Estimates from a network trained on simulations for known or invented materials:

ML-DFT-r2SCAN run on Ir4Al5 (I4/mmm) finished: free-carrier plasma frequency = 4.25 eV
ML-DFT-r2SCAN run on body-centered tetragonal In, selenium dissolved at low concentration finished: dissolution energy from the elemental solute = -0.08 eV
ML-DFT-r2SCAN run on Au3IrV (Cm) finished: free-carrier plasma frequency = 3.25 eV
ML-DD-RSH-CAM with spin-orbit coupling run on In3Na3S6Se2Si (I-42d) finished: predicted E_gap = 3.94 eV
ML-HSE06 with spin–orbit coupling run on InxAl1−xAs (x = 0.3125)–In0.1875Al0.75Ga0.0625As heterointerface on a (001) InP substrate (remark: this method failed a lab check) finished: barrier height for holes going from In0.3125Al0.6875As to In0.1875Al0.75Ga0.0625As = 0.00 eV
ML-DFT-r2SCAN run on Pd23Se12 (P222), (010) surface finished: NH3 adsorption energy (r2SCAN) = -0.95 eV
ML-r2SCAN+rVV10 run on amorphous Sb34As34Te32 (remark: a learned potential made the glass) finished: mass per unit volume = 5.72 g/cm³
ML-DFT-r2SCAN run on amorphous SiO2/HfO2 with a mixed-oxide dipole layer (75% P, 25% Pa) (remark: a learned potential made the glass; this method failed a lab check; the HfO2 is largely crystalline) finished: threshold voltage shift = -0.555 V
ML-DFT-r2SCAN run on Ag3O24SrTa5V15 (Pm) finished: compression modulus = 170 GPa
ML-r2SCAN+rVV10 with HSE06 band edges run on Ima2 Ca2Ga2O5(010) on P-4m2 CdZnTe2(100) [zincblende (110)] finished: barrier height for holes going from Ca2Ga2O5 to CdZnTe2 = -2.09 eV
ML-r2SCAN+rVV10 run on fcc Cu(110) with a tetragonal FePd(001) overlayer, lattice match 4 (remark: this method failed a lab check) finished: work of separation (WoS) = 3.62 J m⁻²
ML-r2SCAN+U run on KPO3 (P21/c), (011) surface finished: surface energy γ = 0.29 J m⁻²
ML-r2SCAN+rVV10 run on rhombohedral ScAlCO(01-12) with a trigonal Si3N4(10-10) overlayer (remark: this method failed a lab check) finished: work of separation (WoS) = 2.39 J m⁻²
ML-DFT-r2SCAN run on Al2C3Y2 (R-3m) finished: ΔEf = -0.46 eV atom⁻¹
ML-HSE06 with spin–orbit coupling run on AlAs–In0.5Al0.125Ga0.375P heterointerface on a (001) In0.8125Al0.1875P substrate (remark: this method failed a lab check) finished: barrier height for holes going from AlAs to In0.5Al0.125Ga0.375P = -0.03 eV
ML-r2SCAN with HSE06 band edges run on C6N3P3Y8 (P4122), V_N (remark: further charges may be stable) finished: (+/0) donor level above the valence band = 1.04 eV
ML-r2SCAN+U run on CuMg(SO4)2 (P21/c) finished: effective mass (holes) = 6.7 m₀
ML-DFT-r2SCAN run on Mg4SiSn (R-3m), (01-18) surface, from the bulk band edges finished: ionization energy = 3.67 eV
ML-r2SCAN+rVV10 run on Mo(110) on Mo2N(101) (anti-anatase structure) (remark: this method failed a lab check) finished: interfacial cleavage energy = 4.63 J m⁻²
ML-r2SCAN+rVV10 with HSE06 band edges run on ML Bi2Se3 in contact with Os(0001) (remark: this method failed a lab check) finished: barrier height ΦBn = -0.65 eV
ML-DFT-r2SCAN run on AlMo on an a-Al2O3 substrate (remark: a learned potential made the glass) finished: rigid work of separation = 1.61 J m⁻²
ML-DFT-r2SCAN run on MnNRhSr2 (P4/mmm) finished: free-carrier plasma frequency = 3.22 eV
ML-DFT-r2SCAN run on Mn2In2B3N3O19 (P-31c) (remark: without LO-TO splitting) finished: highest phonon wavenumber at q = 0 (without LO–TO splitting) = 1502 cm-1
an ML model of a learned potential run on amorphous 29.9Al2O3·35.1ZnO·35.1GeO2 finished: density (d) = 3.50 g/cm³